compound & theory & unrelaxed work of separation [J/m²] \\
\hline
1L GaTe supported on TaN(110) & ML-r2SCAN+rVV10 & 1.56 \\
1L GeSe supported on Ir(110) & ML-r2SCAN+rVV10 & 4.31 \\
1L HfSe2 supported on Mg(0001) & ML-r2SCAN+rVV10 & 0.55 \\
1L SnSe supported on Cu(100) & ML-r2SCAN+rVV10 & 1.19 \\
1L SnSe supported on Zn(0001) & ML-r2SCAN+rVV10 & 0.59 \\
1L PtSe2 supported on Pd(111) & ML-r2SCAN+rVV10 & 1.69 \\
1L GaS supported on ZrC(100) & ML-r2SCAN+rVV10 & 0.50 \\
1L BiOCl supported on Al(110) & ML-r2SCAN+rVV10 & 0.34 \\
1L Bi2Se3 supported on Pd(100) & ML-r2SCAN+rVV10 & 2.35 \\
1L MoSe2 supported on Pd(111) & ML-r2SCAN+rVV10 & 1.32 \\
1L MoSe2 supported on ZrC(100) & ML-r2SCAN+rVV10 & 0.56 \\
1L MoSSe (S side down) supported on CoSi2(110) & ML-r2SCAN+rVV10 & 0.80 \\
1L ZrNCl supported on ZrSiS & ML-r2SCAN+rVV10 & 0.24 \\
1L MoSSe (Se side down) supported on Ir(110) & ML-r2SCAN+rVV10 & 1.68 \\
monolayer SnSe2 on Sb(01-12) & ML-r2SCAN+rVV10 & 0.38 \\
monolayer GaTe on NbSe2 & ML-r2SCAN+rVV10 & 0.26 \\
1L BiOBr supported on RhTe2 & ML-r2SCAN+rVV10 & 0.23 \\
monolayer BiOBr on Ru(11-20) & ML-r2SCAN+rVV10 & 0.82 \\
1L phosphorene supported on Ni(100) & ML-r2SCAN+rVV10 & 4.22 \\
monolayer SnSe on ZrSiSe & ML-r2SCAN+rVV10 & 0.38 \\
monolayer arsenene on NbC(100) & ML-r2SCAN+rVV10 & 0.82 \\
monolayer WSSe (Se side down) on RhTe2 & ML-r2SCAN+rVV10 & 0.31 \\
1L PbI2 supported on Ir(111) & ML-r2SCAN+rVV10 & 0.45 \\
1L ZrSe2 supported on Td-WTe2 & ML-r2SCAN+rVV10 & 0.27 \\